Crystal & Space group & Case & Theory & Remark & Result \\
\hline
Cr5Te6S9 & Cmcm & - & ML-r2SCAN & without LO-TO splitting & highest-frequency Γ mode without LO–TO splitting 409 cm-1 \\
Si (111)/Lu$_5$Si$_3$ interface, with P segregated at the interface & - & - & ML-r2SCAN with HSE06 band edges & this method failed a lab check & n-type SBH 0.24 eV \\
Na$_3$Li$_2$Al$_4$Sb$_3$H$_8$ & P2$_1$ & - & ML-r2SCAN & - & effective mass of electrons 0.60 m₀ \\
NaHoHf2O6 & Imm2 & - & ML-r2SCAN & - & optical permittivity ε$_{opt}$ 4.00 \\
interface of β-Al$_{0.5}$In$_{0.25}$Ga$_{1.25}$O$_3$ with β-Al$_{1.5}$In$_{0.25}$Ga$_{0.25}$O$_3$ on a (010) β-Ga$_2$O$_3$ substrate & - & - & an ML model of a dielectric-dependent hybrid + spin-orbit coupling & this method failed a lab check & valence band discontinuity ΔE$_v$ (positive if higher in the first layer) 0.29 eV \\
Si (001)/NiZn interface, with Pd segregated at the interface & - & - & ML-r2SCAN & - & energy per unit interface area 0.14 J/m² \\
Zr-Mn-In-Ga compound ZrMn$_8$InGa$_6$ & P4/mmm & (001) face & ML-RPBE & - & E$_{ad}$ of H using RPBE -0.29 eV \\
Y$_4$SbP$_2$ & Cmcm & - & ML-r2SCAN & - & shear modulus μ 42.9 GPa \\